According to ML-r2SCAN meta-GGA, Si$_{34.2}$Al$_{3.4}$O$_{40.6}$N$_{21.9}$ glass (remark: a learned potential made the glass) has a formation energy per atom (ΔE$_{f}$) of -2.17 eV/atom. At the ML-r2SCAN+rVV10 level, NaAlSnP2 (P3m1) shows an incompressibility of 44.4 GPa. According to ML-r2SCAN, quasi-harmonic to first order, spinel CdAl$_{2}$Se$_{4}$ has a r²SCAN orientation-averaged coefficient of linear thermal expansion at 300 K of 8.9 ×10⁻⁶ K⁻¹. At the ML-HSE06 with spin–orbit coupling level, In0.8125Al0.1875As0.75Sb0.25/In0.3125Ga0.6875Sb on InAs(001) (remark: this method failed a lab check) shows an electron barrier from In$_{0.8125}$Al$_{0.1875}$As$_{0.75}$Sb$_{0.25}$ into In$_{0.3125}$Ga$_{0.6875}$Sb of 0.50 eV. According to ML-HSE06 with spin–orbit coupling, the In$_{0.125}$Ga$_{0.875}$As$_{0.5}$P$_{0.5}$/Al$_{0.0625}$Ga$_{0.9375}$As$_{0.75}$P$_{0.25}$ interface, coherently strained to (110)-oriented Al$_{0.4375}$Ga$_{0.5625}$As$_{0.625}$Sb$_{0.375}$ (remark: this method failed a lab check) has an electron barrier from In$_{0.125}$Ga$_{0.875}$As$_{0.5}$P$_{0.5}$ into Al$_{0.0625}$Ga$_{0.9375}$As$_{0.75}$P$_{0.25}$ of 0.01 eV. At the ML-r2SCAN+rVV10 with HSE06 band edges level, cubic YB$_{12}$(100) on hexagonal Si$_{3}$N$_{4}$(0001) (remark: this method failed a lab check) shows an n-type Schottky barrier height of 3.90 eV. At the ML-r2SCAN meta-GGA level, Ba1 O3 S1(1 1 1) surface (P2$_{1}$/m) shows a surface energy γ of 0.37 J/m2. At the ML-r2SCAN+rVV10 level, tetragonal MoSi$_{2}$(001) on top of rhombohedral Pt$_{3}$Te$_{4}$(0001) (remark: this method failed a lab check) shows a work of separation of 1.10 J/m2. At the ML-r2SCAN on a learned potential's paths level, Pt migration by the vacancy mechanism in TiIrPtZn (F-43m) (path: the easiest) shows a migration barrier E$_{m}$ of 1.57 eV. According to ML-r2SCAN meta-GGA, B1 Ca1 Zn11 (C2/m) has a predicted electronic band gap of 0.00 eV. According to ML-r2SCAN meta-GGA, Ag1 Ca3 Ga3 Sn2 (P-62m) has a resistivity ρ at 300 K of 36.6 uOhm cm. At the ML-r2SCAN+rVV10 level, HfPb2Se4 (P-1) shows a heat of formation of -0.98 eV/atom. At the ML-r2SCAN+rVV10 level, a neutral Te vacancy in Bi2Te3 (Fddd) (Te-rich) shows an energy of formation of 1.62 eV. At the ML-r2SCAN meta-GGA level, Hf1 Ni2 Ta3 (P6/mmm) shows a ħω_p of 3.71 eV. At the ML-r2SCAN+rVV10 level, S1 Sn1(1 0 0) surface (Pnma) shows an IP of 4.73 eV. According to ML-r2SCAN meta-GGA, Al2 Cu2 Sr1(1 0 4) surface (I4/mmm) has a surface energy γ of 1.04 J/m2.